Estimates, from a fitted model

Columns: ML-estimated a lattice parameter [ångströms]; ML-estimated formation energy [eV/atom]; ML-estimated volume per atom [Å^3]; ML-estimated melting point [K]
Ir<sub>0.9</sub>Co<sub>0.1</sub> (space group Fm-3m, cubic), 6.293 0.01 13.88 2400
Nb<sub>0.85</sub>Cr<sub>0.15</sub> (space group P-42<sub>1</sub>m, tetragonal), 4.991 0.03 17.33 2000
Ag<sub>2</sub>CdGeS<sub>0.17</sub>Se<sub>3.83</sub> (space group I-42m, tetragonal), 6.021 -0.35 25.7 1100
Ta<sub>3</sub>GeTe<sub>6</sub> (space group P6<sub>3</sub>/mcm, hexagonal), 8.16 -0.47 26.2 1500
Ho<sub>3.82</sub>RhMg<sub>1.18</sub> (space group F-43m, cubic), 13.77 -0.44 25.9 1200
Ni<sub>4</sub>Ta<sub>5</sub>P<sub>4</sub> (space group I4/m, tetragonal), 8.38 -0.79 13.34 2000
CsCa<sub>0.97</sub>Tm<sub>0.03</sub>H<sub>0.75</sub>Br<sub>2.25</sub> (space group Pm-3m, cubic), 5.300 -1.92 31.3 1000
Sc2Cd3Ti3O12 (space group Ia-3d), 11.18 -2.88 12.02 1800
Sr<sub>2</sub>ZnCu<sub>2</sub>S<sub>1.8</sub>Se<sub>0.2</sub>O<sub>2</sub> (space group I4/mmm, tetragonal), 4.051 -1.72 15.95 1500
O<sub>6</sub>H<sub>4</sub>Br<sub>5</sub>Mo<sub>2</sub>S<sub>4</sub> (space group R-3, rhombohedral), 9.65 -0.87 19.30 440
Al<sub>4</sub>RuCeGe<sub>2</sub> (space group P4/mmm, tetragonal), 4.229 -0.58 18.51 1600
Pt<sub>3.97</sub>Ge<sub>0.03</sub> (space group Pm-3n, cubic), 4.575 0.01 15.12 1900
PtTa (space group Pm-3m, cubic), 3.091 -0.65 16.04 2600
Fe<sub>2</sub>Mo<sub>3</sub>O<sub>12</sub> (space group R-3, rhombohedral), 8.22 -1.86 15.96 1300
praseodymium orthotantalate (space group Fm-3m, cubic), 5.517 -3.53 13.39 2200
PbYbSe (space group P-6m2, hexagonal), 4.328 -1.28 27.6 1500
Cs<sub>0.6</sub>K<sub>0.4</sub>H (space group Pm-3m, cubic), 5.475 -0.29 28.5 720
AlGe<sub>3</sub>H<sub>9</sub> (space group P4<sub>2</sub>/n, tetragonal), 9.07 0.08 13.75 350
EuGaInO4 (space group I-42m), 7.18 -2.48 14.13 1800
BiNaK<sub>2</sub>F<sub>6</sub> (space group Fm-3m, cubic), 8.78 -2.71 17.36 1000
GeSrS (space group P2<sub>1</sub>3, cubic), 5.957 -1.40 25.1 1400
Ga<sub>3</sub>NaCs<sub>2</sub>F<sub>12</sub> (space group R-3m, rhombohedral), 7.07 -3.06 15.32 960
BeAlSnH (space group P3m1), 4.152 -0.03 15.81 860
Co<sub>2</sub>Mn<sub>1.47</sub>Al<sub>0.53</sub> (space group Fm-3m, cubic), 5.132 -0.24 11.87 1700
NiMgY (space group P-62m, hexagonal), 7.37 -0.29 20.8 1100
Pb<sub>3</sub>ZrCa<sub>5</sub> (space group P6<sub>3</sub>/mcm, hexagonal), 9.41 -0.59 30.2 1500
HgHBr (space group P4/nmm, tetragonal), 5.301 -0.31 23.2 330
Ru<sub>4</sub>RbO<sub>8</sub> (space group I4/m, tetragonal), 9.58 -1.23 12.10 1500
NbK<sub>2</sub>Br<sub>4</sub>O<sub>2</sub> (space group I4/mmm, tetragonal), 7.49 -1.90 27.1 730
SmGePd (space group P-62m), 6.89 -1.00 19.88 1700
VCN<sub>2</sub> (space group R-3m, rhombohedral), 3.392 -0.38 9.76 1600
Ag<sub>8</sub>Ca<sub>19</sub>P<sub>7</sub> (space group Fm-3m, cubic), 8.94 -0.71 26.9 1100